Source of all values: a machine-learned model estimating the named method's output, not calculations or measurements. Some random noise has been added.

Q: What is the ML-r2SCAN+rVV10 relaxed separation work (lower of the values for leaving the impurity on the film or on the substrate) for NiAl(110) in contact with MgF₂(110) (rutile structure) across an interface containing N at 10.1 atoms per nm² (remark: this method failed a lab check: a work of adhesion's change between two substrates)? A: 0.41 J/m^2.
In the case of a Si–W defect pair (Si_P–W_Ga) in GaP, the pair binding energy (neutral pair from neutral constituents, > 0 is attractive) from ML-HSE06 is 0.23 eV.
In the ML-HSE06 description of Bi on Mg's site next to interstitial Hf in MgO (Fm-3m), the E_bind (energy cost of separating the pair) for neutral defects is 4.7 eV.
Entry for a substitutional C atom at the junction of Ti and Ge(100) (remark: an idealized interface): ML-r²SCAN interface segregation energy (referenced to the dopant inside the semiconductor, negative if the best interface site attracts it) = -3.1 eV.
Evaluating the binding energy of the complex for neutral pair from neutral constituents (positive means attraction) for the Mn-Nb pair (Mn_In–Nb_i) in monoclinic InGaZnO4 (P2/m, monoclinic, chemically ordered alloy) with ML-HSE06 gives about 3.07 eV.
If ML-HSE06 is used for C on S's site next to O on S's site in 2H-WS2 (P63/mmc), the resulting pair binding energy (neutral defects, positive means attraction) is 0.0 eV.
Our ML-r²SCAN estimate of the segregation energy (negative when the best interface site is more stable than a site inside the semiconductor) for the Nb interstitial at the interface of Si(111) with an overlayer of PtGe (MnP type) (remark: an idealized interface) is about -1.6 eV.
With the ML-HSE06 functional, the binding energy E_b (energy released on pairing) for neutral defects for the Pd_i–Ru_i complex in zircon-type O4SiZr works out to 1.1 eV.
